Machine-learning estimates, not calculations

Mo(110) [Im-3m]/ZnTe(110) [F-43m] by surrogate r2SCAN+rVV10 (remark: this method failed a lab check: work of separation) => work of separation 1.99 J/m²
LaMg3(111) [Fm-3m]/Mg(10-10) [P63/mmc] by surrogate r2SCAN+rVV10 => work of separation 1.67 J/m²
Pm-3m TiRu(111) on Im-3m W(100) by surrogate r2SCAN+rVV10 => work of separation 5.4 J/m²
Bi4O7(100) [P-1]/Pr2O3(0001) [P-3m1] by surrogate r2SCAN+rVV10 => work of separation 1.73 J/m²
R-3m MoB2(01-12) on P63/mmc Ti(10-11) by surrogate r2SCAN+rVV10 => work of separation 5.57 J/m²
MoO2(100) covered by Pt3Sn(111) by surrogate r2SCAN+rVV10 (remark: this method has passed no lab check, and failed one on pairs that react) => work of separation 1.68 J/m²
I4/mmm TiH2(101) on Pnma Pd3B(001) by surrogate r2SCAN+rVV10 => work of separation 2.5 J/m²
Cmcm BaPd(010) on R-3m Bi2Te2S(0001) by surrogate r2SCAN+rVV10 (remark: this method failed a lab check: work of separation) => work of separation 0.79 J/m²
C2 Ni5Ge3(100) on Fd-3m C(110) by surrogate r2SCAN+rVV10 (remark: this method failed a lab check: work of separation) => work of separation 3.79 J/m²
HfB2(0001) [P6/mmm]/LaGa2(10-11) [P6/mmm] by surrogate r2SCAN+rVV10 => work of separation 3.24 J/m²
TiB(001) [Pnma]/AgInS2(101) [I-42d] by surrogate r2SCAN+rVV10 (remark: this method failed a lab check: work of separation) => work of separation 2.55 J/m²
HfIr3(100) [Pm-3m]/LiOH(001) [P4/nmm] by surrogate r2SCAN+rVV10 (remark: this method failed a lab check: work of separation) => work of separation 0.83 J/m²